{"compound": "PbZn2Se4", "space_group": "Cccm", "method": "ML-r2SCAN+rVV10", "44 component of the elastic stiffness tensor in Voigt notation [GPa]": 16.3}
{"compound": "orthorhombic GePdYb", "space_group": "Pnma, no. 62", "method": "ML-r²SCAN", "44 component of the elastic stiffness tensor in Voigt notation [GPa]": 50.2}
{"compound": "orthorhombic FeN₃Th₂", "space_group": "Immm, no. 71", "method": "ML-r²SCAN", "44 component of the elastic stiffness tensor in Voigt notation [GPa]": 100.9}
{"compound": "trigonal CaLa₂O₉Sr₃", "space_group": "P3̄m1, no. 164", "method": "ML-r²SCAN", "44 component of the elastic stiffness tensor in Voigt notation [GPa]": 36.1}
{"compound": "tetragonal Ir₅V₄", "space_group": "I4/mmm, no. 139", "method": "ML-r²SCAN", "44 component of the elastic stiffness tensor in Voigt notation [GPa]": 182.5}
{"compound": "AcAu4Zn6", "space_group": "P-3m1", "method": "ML-r²SCAN", "44 component of the elastic stiffness tensor in Voigt notation [GPa]": 20.4}
{"compound": "trigonal GeO₃Sc", "space_group": "P3̄1m, no. 162", "method": "ML-r²SCAN", "44 component of the elastic stiffness tensor in Voigt notation [GPa]": 48.5}
{"compound": "orthorhombic In₅LaSe₂", "space_group": "Immm, no. 71", "method": "ML-r²SCAN", "44 component of the elastic stiffness tensor in Voigt notation [GPa]": 18.9}
{"compound": "orthorhombic CoIrPtRh", "space_group": "Pmmm, no. 47", "method": "ML-r²SCAN", "44 component of the elastic stiffness tensor in Voigt notation [GPa]": 187.3}
{"compound": "trigonal Au₂InMgZn₂", "space_group": "P3̄m1, no. 164", "method": "ML-r²SCAN", "44 component of the elastic stiffness tensor in Voigt notation [GPa]": 18.4}
{"compound": "Zr2PdRuBi2", "space_group": "I-42d", "method": "ML-r²SCAN", "44 component of the elastic stiffness tensor in Voigt notation [GPa]": 50.9}
{"compound": "orthorhombic F₂N₄Sr₅Zr", "space_group": "Amm2, no. 38", "method": "ML-r²SCAN", "44 component of the elastic stiffness tensor in Voigt notation [GPa]": 27.5}
{"compound": "monoclinic Al₄Se₇Sr", "space_group": "P2₁/c, no. 14", "method": "ML-r2SCAN+rVV10", "44 component of the elastic stiffness tensor in Voigt notation [GPa]": 14.5}
{"compound": "cubic GaHfRh₂", "space_group": "Fm3̄m, no. 225", "method": "ML-r²SCAN", "44 component of the elastic stiffness tensor in Voigt notation [GPa]": 78.7}
{"compound": "Ti6Nb6GaNiGe2", "space_group": "P63/mmc", "method": "ML-r²SCAN", "44 component of the elastic stiffness tensor in Voigt notation [GPa]": 69.1}
{"compound": "cubic As₃GeLu₄", "space_group": "Pm3̄m, no. 221", "method": "ML-r²SCAN", "44 component of the elastic stiffness tensor in Voigt notation [GPa]": 38.0}